Approximate values: calculated results with some random noise added.

For the E_seg (from bulk Si) of an interfacial Bi_Ge or Bi_Si defect in the Ge/Si(001) heterostructure (1.69×10¹⁴ per cm²), approximate r2SCAN meta-GGA yields about 0.02 eV.
For substitutional Ge on the Al or Ga site at the Al0.5Ga0.5As/GaAs(001) heterointerface (1.56×10¹⁴ per cm²), approximate r2SCAN meta-GGA gives the site energy when replacing aluminum in the interior of Al0.5Ga0.5As, with the main interface site taken as zero as 0.09 eV.
For Ta in Au at 700 K, the approximate r2SCAN meta-GGA segregation energy at the most favorable site is -0.4 eV.
According to approximate r2SCAN meta-GGA, the ε(2-/4-) − E_v for C on Al's site next to Mg on Al's site in alpha-Al2O3 (R-3c) (remark: C_Al–Mg_Al(-4) has rearranged away from the named sites; the host may rearrange around C_Al–Mg_Al(-4); C_Al–Mg_Al(-4) may not be converged) equals about 5.6 eV.
In approximate HSE06 hybrid DFT, the ΔE_seg (GaAs bulk → interface) associated with Li as an interstitial at the interface of GaAs on Ge(110) (1.46×10¹⁴ per cm²) is about -0.10 eV.
Density functional theory with approximate r2SCAN meta-GGA puts the E_seg (from bulk Ge) for F as an interstitial at the interface of Ge on Si(110) (0.8×10¹⁴ per cm²) at 0.16 eV.
Next is the LuPd(100) (Pm-3m)/ZnAs(100) (Pbca) interface (remark: this method failed a lab check: a barrier's change between two metals on one substrate), where approximate r2SCAN+rVV10 with HSE06 band edges puts the Schottky barrier to the conduction band at about 0.34 eV.
Based on approximate r2SCAN meta-GGA, the E_seg (from bulk Si) for an interfacial Bi_Ge or Bi_Si defect in the Ge/Si(111) heterostructure (1.95×10¹⁴ per cm²) is estimated at about 0.0 eV.
Method: approximate HSE06 hybrid DFT; property: 3D migration barrier; structure: interstitial Au diffusion in bixbyite Y2O3 (q = +1); value: about 0.68 eV.
[approximate r2SCAN+rVV10 with HSE06 band edges] The valence band offset of the film with respect to the substrate for a film of PbS(100) (Fm-3m) on Ca3PN(100) (Pm-3m) is -1.26 eV.
[approximate r2SCAN meta-GGA] The ΔE_seg (Si0.75Ge0.25 bulk → interface) for substitutional Te on Ge or Si sites at the Si0.75Ge0.25/Si(110) interface (1.19×10¹⁴ per cm²) (remark: the alloy is an ordered stand-in) is about 0.03 eV.
Here the Schottky barrier to the valence band for the ScNi2/In2AsP(001) metal-semiconductor junction (remark: this method failed its lab check) is given by approximate r2SCAN with HSE06 band edges as 1.27 eV.
In approximate r2SCAN+rVV10, the unrelaxed work of separation W_sep associated with monolayer SnSe2 on Cu(110) (remark: the sheet didn't stay whole) is 3.18 J/m2.
For the conduction band offset of the second layer with respect to the first layer of the AlP0.125As0.875/GaAs heterojunction, pseudomorphic on GaAs(110), approximate HSE06 + spin-orbit coupling yields -0.41 eV.
